MgWO4(010)/BiSe2(100) by ML-r²SCAN+rVV10 with HSE06 band edges -> Ev(film) - Ev(substrate) -2.59 eV
BaNiO3(11-20)/BaSnO3(100), fit 4 by ML-r²SCAN+rVV10 with HSE06 band edges -> Ev(film) - Ev(substrate) -0.48 eV
P-3m1 ZrS2(0001) on Pm-3m SrZrO3(100) by ML-r²SCAN+rVV10 with HSE06 band edges -> Ev(film) - Ev(substrate) -0.39 eV
Al6Ge5(10-11)/Si(100), fit 2 by ML-r²SCAN+rVV10 with HSE06 band edges -> Ev(film) - Ev(substrate) 0.34 eV
ZnCr2O4(110)/CuCrO2(1-102) by ML-r²SCAN+rVV10 with HSE06 band edges -> Ev(film) - Ev(substrate) -0.93 eV
CrN(100)/KYS2(10-14) by ML-r²SCAN+rVV10 with HSE06 band edges -> Ev(film) - Ev(substrate) 1.16 eV
Bi2OS2(001)/AlAs(110) by ML-r²SCAN+rVV10 with HSE06 band edges -> Ev(film) - Ev(substrate) -0.57 eV
hexagonal GaN(10-10)/Ba2ZnSb2(010) by ML-r²SCAN+rVV10 with HSE06 band edges -> Ev(film) - Ev(substrate) -1.98 eV
Fm-3m BaF2(110) on P21/m ZrSe3(001) by ML-r²SCAN+rVV10 with HSE06 band edges -> Ev(film) - Ev(substrate) -2.65 eV
MgWO4(11-1)/WS2(0001) by ML-r²SCAN+rVV10 with HSE06 band edges -> Ev(film) - Ev(substrate) -3.15 eV
P21 Te2O5(10-1) on R-3c Ga2O3(0001), fit 2 by ML-r²SCAN+rVV10 with HSE06 band edges -> Ev(film) - Ev(substrate) -0.41 eV
SiB3(100)/Si(111), fit 2 by ML-r²SCAN+rVV10 with HSE06 band edges -> Ev(film) - Ev(substrate) -0.67 eV
SrTe(100)/ZrOS(110) by ML-r²SCAN+rVV10 with HSE06 band edges -> Ev(film) - Ev(substrate) 1.76 eV
NaCl(110)/BaSnO3(100), fit 2 by ML-r²SCAN+rVV10 with HSE06 band edges -> Ev(film) - Ev(substrate) -0.52 eV
Ag2SO4(111)/GaSb(111)A by ML-r²SCAN+rVV10 with HSE06 band edges -> Ev(film) - Ev(substrate) -2.41 eV
Ca3BiN(110)/TiNiSn(110) by ML-r²SCAN+rVV10 with HSE06 band edges -> Ev(film) - Ev(substrate) 0.25 eV
R-3m RbLaS2(10-14) on Pnma MoO3(100) by ML-r²SCAN+rVV10 with HSE06 band edges -> Ev(film) - Ev(substrate) 2.64 eV
AlN(11-20)/BiO2(100) by ML-r²SCAN+rVV10 with HSE06 band edges -> Ev(film) - Ev(substrate) 0.63 eV
SrTe(100)/K3OI(100), fit 2 by ML-r²SCAN+rVV10 with HSE06 band edges -> Ev(film) - Ev(substrate) 0.61 eV
P21/m HfSe3(001) on Fm-3m CrN(100) by ML-r²SCAN+rVV10 with HSE06 band edges -> Ev(film) - Ev(substrate) 0.17 eV
R3m Ga3PO7(11-20) on I-42m Zr3GeO8(001) by ML-r²SCAN+rVV10 with HSE06 band edges -> Ev(film) - Ev(substrate) -0.13 eV
MgCl2(0001)/ZnSe(100) by ML-r²SCAN+rVV10 with HSE06 band edges -> Ev(film) - Ev(substrate) -3.88 eV
InP(100)/La4O4Se3(110) by ML-r²SCAN+rVV10 with HSE06 band edges -> Ev(film) - Ev(substrate) 0.71 eV
SnO2(100)/Bi2MgO6(110), fit 2 by ML-r²SCAN+rVV10 with HSE06 band edges -> Ev(film) - Ev(substrate) -0.16 eV
P63/mmc K3P(10-10) on Pca21 ZrO2(100) by ML-r²SCAN+rVV10 with HSE06 band edges -> Ev(film) - Ev(substrate) 4.24 eV
PtS2(0001)/Si2CN4(100) by ML-r²SCAN+rVV10 with HSE06 band edges -> Ev(film) - Ev(substrate) 1.21 eV
cubic CdS(110)/CrN(100) by ML-r²SCAN+rVV10 with HSE06 band edges -> Ev(film) - Ev(substrate) -0.96 eV
P42/m La2Pd2O5(100) on P63mc AlN(10-10) by ML-r²SCAN+rVV10 with HSE06 band edges -> Ev(film) - Ev(substrate) -0.01 eV
Fd-3m C(110) on I4122 CdAs2(110) by ML-r²SCAN+rVV10 with HSE06 band edges -> Ev(film) - Ev(substrate) -0.70 eV
MgSe2(100)/BiO2(111) by ML-r²SCAN+rVV10 with HSE06 band edges -> Ev(film) - Ev(substrate) 1.60 eV
cubic ZrO2(110)/TiNiSn(110) by ML-r²SCAN+rVV10 with HSE06 band edges -> Ev(film) - Ev(substrate) -3.64 eV
Ga2AsP(001) [zincblende (100)]/Si(100), fit 2 by ML-r²SCAN+rVV10 with HSE06 band edges -> Ev(film) - Ev(substrate) -0.15 eV